ML-r²SCAN+U gives Ni5GeO8 [R-3m] a plasma frequency ωp of 1.4 eV. ML-r2SCAN meta-GGA predicts that Y2Cu4OsGe3 [P-4m2] has a plasma frequency ωp of 3.7 eV. ML-r2SCAN meta-GGA gives TaPt5 [Cmmm] a plasma frequency ωp of 4.1 eV. ML-r2SCAN meta-GGA gives Mn8ZnGa4 [C2/m] a plasma frequency ωp of 2.4 eV.